Rough figures, taken from calculations and perturbed at random

La2O3 in P-3m1, Ni(i)^0, hexagonal | approximate HSE06 | migration energy (within the (0 0 1) plane) 0.88 eV
LiTaO3, Mo atom at an interstitial site in charge state +2, rhombohedral, unpaired electrons: 2 | approximate r2SCAN | migration energy (in all three dimensions) 2.4 eV
zinc-blende GaP, -1 state of As_P + V_P complex | approximate r2SCAN | hopping barrier for long-range diffusion (in all three dimensions) 2.7 eV
rhombohedral YOF, interstitial Ag, q = +1 | approximate HSE06 | diffusion barrier (in all three dimensions) 2.87 eV
bixbyite Y2O3, Au_int with charge +1 | approximate r2SCAN | migration barrier (in all three dimensions) 0.97 eV
C in Fd-3m, C-site Al with an adjacent C vacancy, q = -2, diamond-cubic, unpaired electrons: 1 | approximate r2SCAN (remark: The r2SCAN search in the smaller supercell gave a path whose top lies 0.2 eV above this path's highest saddle in that same cell) | long-range migration barrier (in all three dimensions) 6.69 eV
ZnTe in F-43m, substitutional Ni on the Zn sublattice diffusing with a Zn vacancy in charge state -2, zinc-blende, unpaired electrons: 2 | approximate r2SCAN | hopping barrier for long-range diffusion (in all three dimensions) 1.67 eV
Ge, Pt on interstitial sites [0], diamond-cubic | approximate HSE06 | energy barrier for diffusion (excluding formation) (in all three dimensions) 0.47 eV
AlN in P63mc, migration of interstitial boron, wurtzite, charge +3 | approximate r2SCAN | hopping barrier for long-range diffusion (within the (0 0 1) plane) 1.23 eV
bixbyite In2O3, W interstitial [+4] | approximate r2SCAN (remark: In r2SCAN a form with the displaced host atom further from the guest, or the host further rearranged, lies up to 1.2 eV below the lowest compact form; If the spin changes on the way, to 2 unpaired electrons, the barrier in r2SCAN could be as low as 1.58 eV; If the spin changes on the way, to 2 unpaired electrons, the barrier in HSE06 could be as low as 1.50 eV) | rate-limiting migration barrier (in all three dimensions) 1.9 eV
TiO2, Zr_Ti + V_Ti complex in charge state -4, rutile | approximate r2SCAN | rate-limiting migration barrier (along [0 0 1]) 2.09 eV
β-Si3N4, -1 state of Sb on interstitial sites | approximate r2SCAN | migration enthalpy (along [0 0 1]) 0.38 eV
GeO2 in P42/mnm, Ga_i(+3), rutile | approximate HSE06 | migration energy (along [0 0 1]) 0.52 eV
ZnSe in F-43m, Ru atom at an interstitial site, q = +2, zinc-blende | approximate r2SCAN (remark: The program warned of excitonic_instability at the lowest form or on the highest hop, so an electronic state may not be the lowest; At the highest saddle the closed shell isn't the lowest electronic state; If the spin changes on the way, to 2 unpaired electrons, the barrier in r2SCAN in the smaller cell could be as low as 1.50 eV; If the spin changes on the way, to 4 unpaired electrons, the barrier in r2SCAN could be as low as 1.34 eV) | migration barrier (in all three dimensions) 1.95 eV
MgO in Fm-3m, +2 state of Pd atom at an interstitial site, rock-salt | approximate r2SCAN | energy barrier for diffusion (excluding formation) (in all three dimensions) 0.9 eV
WS2 in P63/mmc, Cl_S–V_S pair carrying total charge +1, bulk 2H | approximate r2SCAN (remark: At the highest saddle the closed shell isn't the lowest electronic state) | energy barrier for diffusion (excluding formation) (at least along [1 0 0]) 3.2 eV